Estimated by a model fitted to DFT

monoclinic ZrO2 (space group P21/c), interstitial Zr beside Se replacing an O atom by ML-HSE06 → binding energy (positive if they attract) (Fermi level at the conduction band's bottom) 0.61 eV
wurtzite GaN, complex of substitutional O on the N site and interstitial Cu at nearest-neighbour separation by ML-estimated HSE06 → energy released by the reaction O_N(+1) + Cu_i(-1) → O_N–Cu_i(0) 1.09 eV
crystalline InGaZnO4, with Ga and Zn ordered in rows, Lu occupying one In site in the first coordination shell of a vacancy on the O sublattice by surrogate HSE06 → binding energy of the neutral pair -0.24 eV
CuAu-type InGaAs2, Be-on-Ga substitution and substitutional Na on the Ga site on neighbouring sites, an ordered alloy by ML-estimated HSE06 (remark: shallow levels aren't counted) → depth of the -2/-3 level below the CBM 0.01 eV
HfSiO4 (space group I41/amd), migration of interstitial gold, zircon-type, charge +2 by ML-predicted HSE06 → rate-limiting migration barrier 0.58 eV
Hf0.5Zr0.5O2 in hafnia's polar orthorhombic form, with Hf and Zr in alternate (001) planes, nearest-neighbour configuration of Li occupying one Zr site and a single Mg atom replacing Hf by ML-HSE06 → stabilization energy of the pair in Li_Zr(0) + Mg_Hf(0) → Li_Zr–Mg_Hf(0) 1.53 eV
diamond, nearest-neighbor pair of a copper atom at an interstitial site and nitrogen replacing a carbon atom by ML-predicted HSE06 (remark: shallow levels aren't counted) → thermodynamic charge transition level (0/-1) from the valence band 5.1 eV
hexagonal La2O3 (space group P-3m1), N_O-Nb_La complex by ML-predicted HSE06 → binding energy (positive if they attract) (between neutral defects) 2.29 eV